compound  space group  method  estimated bandgap energy [eV]
O4PoSi  I4_1/a, tetragonal  ML-r²SCAN  3.58
Ag3Al2Ca2Cu19  Cm, monoclinic  ML-r²SCAN  0.00
AgF6Te  Fm-3m, cubic  ML-r²SCAN  0.00
Ba6O14  P-1, triclinic  ML-r²SCAN  1.28
CoSc2SiSn2  P1, triclinic  ML-DFT-LDA  0.00
O8Ru2TaW  Imm2, orthorhombic  ML-r²SCAN  0.00
Hf6Pt2SnTc8Zr3  R32, rhombohedral  ML-r²SCAN  0.00
BiCd2PaO6  R3  ML-r²SCAN  2.82